Surrogate-model predictions

HgIn (01-12)/TaMoN (001) interface by ML-r2SCAN+rVV10 -> work of separation 1.3 J/m²
YPt₃ (110)/Ni (100) interface by ML-r2SCAN+rVV10 -> work of separation 4 J/m²
ThTe (110)/Pd₄Se (100) interface by ML-r2SCAN+rVV10 -> work of separation 3.6 J/m²
Hf₃Al₃C₅ (0001)/Ba₃P₂O₈ (0001) interface by ML-r2SCAN+rVV10 (remark: this method failed a lab check: work of separation) -> work of separation 0.4 J/m²
Au (111)/Nb₃Au (111) interface by ML-r2SCAN+rVV10 -> work of separation 3.6 J/m²
Re (10-10)/NiMnSb (100) interface by ML-r2SCAN+rVV10 -> work of separation 3.9 J/m²
YPt₃ (110)/BaZnO₂ (01-12) interface by ML-r2SCAN+rVV10 (remark: this method failed a lab check: work of separation) -> work of separation 2 J/m²
Ag (100)/LaCd (111) interface by ML-r2SCAN+rVV10 -> work of separation 1.9 J/m²
KNbO₃ (100)/RbO (001) interface by ML-r2SCAN+rVV10 -> work of separation 0.2 J/m²
Sb₂Te (0001)/Mg (0001) interface by ML-r2SCAN+rVV10 -> work of separation 0.6 J/m²
SiTe₂ (10-10)/NbPd₃ (001) interface by ML-r2SCAN+rVV10 -> work of separation 2.6 J/m²
Cu₂SnTe₃ (010)/cubic CdS (100) interface by ML-r2SCAN+rVV10 (remark: this method failed a lab check: work of separation) -> work of separation 0.7 J/m²
Os (0001)/LaRhO₃ (110) interface by ML-r2SCAN+rVV10 (remark: this method failed a lab check: work of separation) -> work of separation 2.7 J/m²
SrSe (100)/BaTe (100) interface by ML-r2SCAN+rVV10 -> work of separation 0.4 J/m²
Pt (001)–WSi-ended W₅Si₃ (110) interface by ML-r2SCAN+rVV10 (remark: this method has passed no lab check, and failed one on pairs that react) -> work of separation 5.4 J/m²
P4/mbm Mo3B2(100) on P-1 Fe3Al2Si3(001) by ML-r2SCAN+rVV10 (remark: this method failed a lab check: work of separation) -> work of separation 5.5 J/m²
MgPd (110)/VIr₃ (100) interface by ML-r2SCAN+rVV10 -> work of separation 3.8 J/m²
Pnnm PtGe2(110) on P4/mmm FeNi(101) by ML-r2SCAN+rVV10 -> work of separation 2.7 J/m²
CoSi (111)/Gd₃BiO₃ (20-1) interface by ML-r2SCAN+rVV10 (remark: this method failed a lab check: work of separation) -> work of separation 2.4 J/m²
Pnma MoGe2(001) on P-3m1 CaMg2N2(0001) by ML-r2SCAN+rVV10 (remark: this method failed a lab check: work of separation) -> work of separation 2.2 J/m²
ZrTe₅ (010)/Bi₄O₇ (010) interface by ML-r2SCAN+rVV10 (remark: this method failed a lab check: work of separation) -> work of separation 0.2 J/m²
AlInN₂ (100) [wurtzite (11-20)]/AlGaAs₂ (112) [zincblende (110)] interface by ML-r2SCAN+rVV10 -> work of separation 1.5 J/m²
CsH (110)/cubic ZrO₂ (110) interface by ML-r2SCAN+rVV10 -> work of separation 1.1 J/m²
SnS₂ (0001)/Xe (110) interface by ML-r2SCAN+rVV10 -> work of separation 0.1 J/m²
LaPd₃ (111)/SrF₂ (111) interface by ML-r2SCAN+rVV10 (remark: this method failed a lab check: work of separation) -> work of separation 0.6 J/m²
Pm-3m TbMg(110) on R3c BiAlO3(11-20) by ML-r2SCAN+rVV10 (remark: this method failed a lab check: work of separation) -> work of separation 3.7 J/m²
I-42d ZnSnSb2(101) on P212121 Rb2S5(001) by ML-r2SCAN+rVV10 -> work of separation 0.5 J/m²
Re (10-10)/Ta₂C (01-11) interface by ML-r2SCAN+rVV10 -> work of separation 5.4 J/m²
Pnma Ni2Si(001) on P3121 AlPO4(10-10) by ML-r2SCAN+rVV10 (remark: this method failed a lab check: work of separation) -> work of separation 0.8 J/m²
ThIr₅ (10-10)/SiC (110) (F-43m) interface by ML-r2SCAN+rVV10 (remark: this method failed a lab check: work of separation) -> work of separation 3.8 J/m²
Ti₃Al (10-10)/La₁₀Si₈O₃ (10-10) interface by ML-r2SCAN+rVV10 -> work of separation 2.8 J/m²
Al (111)/YIr₂ (110) interface by ML-r2SCAN+rVV10 -> work of separation 4.2 J/m²